{"compound": "Cs2LiGaAs2", "space_group": "Cmce", "system": "(010) surface, from the bulk band edges", "method": "ML-HSE", "ionization potential [eV]": 1.80}
{"compound": "TlBaSrYCu₂O₇(100) surface", "space_group": "Pm", "system": "from the bulk band edges", "method": "ML-HSE", "ionization potential [eV]": 5.60}
{"compound": "SbOBr", "space_group": "Pnma", "system": "(011) surface, from the bulk band edges", "method": "ML-HSE", "ionization potential [eV]": 6.57}
{"compound": "rubidium chromium fluoride Rb₂CrF₆", "space_group": "P-3m1", "system": "(01-11) facet, from the bulk band edges", "method": "ML-HSE", "ionization potential [eV]": 8.95}
{"compound": "La₂Sc₃Cu₅H₄S₆(001) surface", "space_group": "P2₁2₁2", "system": "from the bulk band edges", "method": "ML-HSE", "ionization potential [eV]": 5.15}
{"compound": "cadmium germanium diphosphide (CdGeP₂)", "space_group": "I-42d", "system": "(100) facet, from the bulk band edges", "method": "ML-r²SCAN", "ionization potential [eV]": 5.38}
{"compound": "MgSi₂O₅(001) surface", "space_group": "P-1", "system": "from the bulk band edges", "method": "ML-r²SCAN", "ionization potential [eV]": 7.94}
{"compound": "CsRhCl4", "space_group": "C2/c", "system": "(010) surface, from the bulk band edges", "method": "ML-HSE", "ionization potential [eV]": 6.66}
{"compound": "KSbTeO6", "space_group": "P-6c2", "system": "(10-11) surface, from the bulk band edges", "method": "ML-HSE", "ionization potential [eV]": 8.45}
{"compound": "CaVP2O7", "space_group": "P-1", "system": "(111) surface, from the bulk band edges", "method": "ML-r²SCAN+U", "ionization potential [eV]": 4.42}
{"compound": "Ba₃TaP₃O(011) surface", "space_group": "Pnma", "system": "from the bulk band edges", "method": "ML-HSE", "ionization potential [eV]": 3.65}
{"compound": "magnesium cobalt rhodium oxide MgCoRhO₄", "space_group": "P6₃/mmc", "system": "(11-20) facet, from the bulk band edges", "method": "ML-r²SCAN", "ionization potential [eV]": 5.23}
{"compound": "ordered Sb₂Se₂.₅S₀.₅(100) surface", "space_group": "P-1", "system": "from the bulk band edges", "method": "ML-r²SCAN+rVV10", "ionization potential [eV]": 5.39}
{"compound": "La2MnO5", "space_group": "Pnma", "system": "(101) surface, from the bulk band edges", "method": "ML-HSE", "ionization potential [eV]": 6.06}
{"compound": "Ac₂O₂Se(10-10) surface", "space_group": "P-3m1", "system": "from the bulk band edges", "method": "ML-r²SCAN", "ionization potential [eV]": 5.45}
{"compound": "SrCrO4", "space_group": "Pnma", "system": "(001) surface, from the bulk band edges", "method": "ML-r²SCAN", "ionization potential [eV]": 7.86}
{"compound": "potassium ruthenium iodide K₂RuI₆", "space_group": "C2/m", "system": "(11-1) facet, from the bulk band edges", "method": "ML-r²SCAN+rVV10", "ionization potential [eV]": 5.70}
{"compound": "yttrium silver sulfide YAgS₄", "space_group": "P4/nbm", "system": "(001) facet, from the bulk band edges", "method": "ML-HSE", "ionization potential [eV]": 4.82}
{"compound": "copper iron disulfide (CuFeS₂)", "space_group": "P-4m2", "system": "(111) facet, from the bulk band edges", "method": "ML-r²SCAN+rVV10", "ionization potential [eV]": 5.83}
{"compound": "lithium tin tungsten oxide Li₄Sn₄W₂O₁₃", "space_group": "Cmcm", "system": "(021) facet, from the bulk band edges", "method": "ML-HSE", "ionization potential [eV]": 5.37}
{"compound": "Ac₂TeF₄(10-14) surface", "space_group": "R-3m", "system": "from the bulk band edges", "method": "ML-r²SCAN", "ionization potential [eV]": 4.75}
{"compound": "C₆H₁₂BaMnO₁₂(10-1) surface", "space_group": "C2/c", "system": "from the bulk band edges", "method": "ML-HSE", "ionization potential [eV]": 6.07}
{"compound": "zinc gallium oxide (ZnGa₂O₄)", "space_group": "P4₁22", "system": "(112) facet, from the bulk band edges", "method": "ML-HSE", "ionization potential [eV]": 7.90}
{"compound": "tin titanium oxide SnTi₂O₄", "space_group": "I4₁/a", "system": "(110) facet, from the bulk band edges", "method": "ML-HSE", "ionization potential [eV]": 4.50}